Wherever a method is named below, the value is a machine-learned estimate of what it would give, not a calculation or measurement. Some random noise has been added.

System: Ru(0001) on MgO(001) with 5.7e14 F atoms per square centimetre trapped beneath the film (remark: not checked against measurements); functional: surrogate r2SCAN meta-GGA; work of separation: 0.72 J/m^2.
Method: surrogate r2SCAN meta-GGA; property: separation energy per unit area (after relaxation, impurity kept on the side that minimizes the energy); structure: Ta3N5(110) covered first with Si at a coverage of 0.19 ML and then with Mo(110) (remark: not checked against measurements); value: 1.52 J/m^2.
System: the Cu3Au(111)/C49-structured TiSi2(111) interface with F at 8.0 atoms per nm² (remark: this method has passed no lab check, and failed one on pairs that react); functional: surrogate r2SCAN+rVV10; separation energy per unit area (after relaxation, impurity kept on the side that minimizes the energy): about 0.8 J/m^2.
Entry for the Be(0001)/Mo-terminated MoB2(0001) stack with an amount of H equivalent to 0.50 ML between the layers (remark: this method has passed no lab check, and failed one on pairs that react): surrogate r2SCAN+rVV10 work of separation after relaxation = about 2.3 J/m^2.
If you need the work of separation for B-terminated TiB2(0001) coated with Au(111), with S impurities at 1.1e15 cm⁻² at the boundary (remark: not checked against measurements), surrogate r2SCAN meta-GGA gives 0.2 J/m^2.
